a-(La$_{2}$O$_{3}$)$_{0.739}$(HfO$_{2}$)$_{0.261}$ by ML-r²SCAN with HSE06's shift (remark: a learned potential made the glass; this method failed a lab check) → estimated band gap energy by the Tauc method 5.0 eV
amorphous Al53Si47 oxynitride with 16% N by ML-r²SCAN with HSE06's shift (remark: a learned potential made the glass; this method failed a lab check) → estimated band gap energy by the Tauc method 5.7 eV
a-(Ta$_{2}$O$_{5}$)$_{0.651}$(Al$_{2}$O$_{3}$)$_{0.236}$(TiO$_{2}$)$_{0.113}$ by ML-r²SCAN with HSE06's shift (remark: a learned potential made the glass; this method failed a lab check) → estimated band gap energy by the Tauc method 4.6 eV
amorphous Ta35Al33W21Ti11 oxide by ML-r²SCAN with HSE06's shift (remark: a learned potential made the glass; this method failed a lab check) → estimated band gap energy by the Tauc method 4.3 eV
a-Ge$_{0.68}$P$_{0.32}$O$_{0.665}$N$_{0.997}$ by ML-r²SCAN with HSE06's shift (remark: a learned potential made the glass; this method failed a lab check) → estimated band gap energy by the Tauc method 3.8 eV
a-Ga$_{25}$Ge$_{19}$Si$_{7}$Se$_{49}$ (at.%) by ML-r²SCAN with HSE06's shift (remark: a learned potential made the glass; this method failed a lab check) → estimated band gap energy by the Tauc method 1.2 eV
a-(Ta$_{2}$O$_{5}$)$_{0.342}$(CaO)$_{0.658}$ by ML-r²SCAN with HSE06's shift (remark: a learned potential made the glass; this method failed a lab check) → estimated band gap energy by the Tauc method 5.1 eV
a-Al$_{0.69}$Sc$_{0.31}$O$_{0.586}$N$_{0.61}$ by ML-r²SCAN with HSE06's shift (remark: a learned potential made the glass; this method failed a lab check) → estimated band gap energy by the Tauc method 4.1 eV
a-(MgO)$_{0.649}$(B$_{2}$O$_{3}$)$_{0.203}$(Sc$_{2}$O$_{3}$)$_{0.149}$ by ML-r²SCAN with HSE06's shift (remark: a learned potential made the glass; this method failed a lab check) → estimated band gap energy by the Tauc method 5.9 eV
a-Zr$_{0.67}$Al$_{0.33}$O$_{0.699}$N$_{0.757}$ by ML-r²SCAN with HSE06's shift (remark: a learned potential made the glass; this method failed a lab check) → estimated band gap energy by the Tauc method 3.2 eV
a-(Ta$_{2}$O$_{5}$)$_{0.379}$(PbO)$_{0.331}$(TiO$_{2}$)$_{0.29}$ by ML-r²SCAN with HSE06's shift (remark: a learned potential made the glass; this method failed a lab check) → estimated band gap energy by the Tauc method 4.1 eV
a-Si$_{0.87}$P$_{0.13}$O$_{0.545}$N$_{1.013}$ by ML-r²SCAN with HSE06's shift (remark: a learned potential made the glass; this method failed a lab check) → estimated band gap energy by the Tauc method 4.9 eV
amorphous Ta77Ge18Ti5 oxide by ML-r²SCAN with HSE06's shift (remark: a learned potential made the glass; this method failed a lab check) → estimated band gap energy by the Tauc method 4.7 eV
amorphous Ti58Al42 oxide by ML-r²SCAN with HSE06's shift (remark: a learned potential made the glass; this method failed a lab check) → estimated band gap energy by the Tauc method 4.1 eV
a-Ti$_{0.78}$Lu$_{0.22}$O$_{0.467}$N$_{0.949}$ by ML-r²SCAN with HSE06's shift (remark: a learned potential made the glass; this method failed a lab check) → estimated band gap energy by the Tauc method 2.9 eV
a-Si$_{0.78}$Mg$_{0.22}$O$_{0.455}$N$_{0.883}$ by ML-r²SCAN with HSE06's shift (remark: a learned potential made the glass; this method failed a lab check) → estimated band gap energy by the Tauc method 4.9 eV